- trigonal manganese(II) niobate (MnNb2O6) [#162]: ML-r²SCAN+U and HSE06 ε_s 30.3
- rhombohedral Bi2AlCrO6 [#146]: ML-r²SCAN+U, with HSE06's ε∞ ε_s 40.4
- triclinic BAsO3 [#2]: ML-r2SCAN ε_s 5.69
- Na4LiGd2AlF14 [P21/c]: ML-r2SCAN ε_s 8.6